Machine-learning estimates, not calculations

We ran surrogate r²SCAN+rVV10 on rhombohedral Bi₂Te₂Se (0001) covered by trigonal SnSe₂ (0001) and found that its ideal work of separation (W_sep) is 0.2 J/m2.

When cubic ZrN (100) covered by orthorhombic IrGe (001) is calculated with surrogate r²SCAN+rVV10, the ideal work of separation (W_sep) is 2.1 J/m2.

We ran surrogate r²SCAN+rVV10 on full-Heusler Co₂FeSi (111) covered by tetragonal Pt₂Si (101) and found that its ideal work of separation (W_sep) is 4.6 J/m2.

We ran surrogate r²SCAN+rVV10 on ilmenite-type CaSnO₃ (01-12) covered by trigonal Ti₂O (01-11) (remark: this method failed a lab check: work of separation) and found that its ideal work of separation (W_sep) is 2.6 J/m2.

We ran surrogate r²SCAN+rVV10 on Pm-3m RuAl(110) on Pmn21 Te2SO7(010) (remark: this method failed a lab check: work of separation) and found that its ideal work of separation (W_sep) is 0.5 J/m2.

When CsCl-type TbMg (110) covered by body-centered cubic Mo (100) is calculated with surrogate r²SCAN+rVV10, the ideal work of separation (W_sep) is 3 J/m2.

We ran surrogate r²SCAN+rVV10 on Pbcn W2C(010) on Pnma Nb2C(100) and found that its ideal work of separation (W_sep) is 5.1 J/m2.

We ran surrogate r²SCAN+rVV10 on anti-Ruddlesden-Popper Na₄OI₂ (001) covered by α-V₃S (100) (remark: this method failed a lab check: work of separation) and found that its ideal work of separation (W_sep) is 0.8 J/m2.

We ran surrogate r²SCAN+rVV10 on hexagonal TaSi₂ (0001) covered by hexagonal Co (0001) and found that its ideal work of separation (W_sep) is 4.5 J/m2.

When Cmce LaOS(201) on R-3m KHoS2(10-14) is calculated with surrogate r²SCAN+rVV10, the ideal work of separation (W_sep) is 0.8 J/m2.

When Hf(0001) on LaScO3(010) (orthorhombic perovskite structure) is calculated with surrogate r²SCAN+rVV10 (remark: this method failed a lab check: a work of adhesion's change between two substrates), the separation work is 2.1 J/m2.

We ran surrogate r²SCAN+rVV10 on Cd(0001) on Mg-ended KMgF3(001) (cubic perovskite structure) (remark: this method failed a lab check: a work of adhesion's change between two substrates) and found that its separation work is 0.3 J/m2.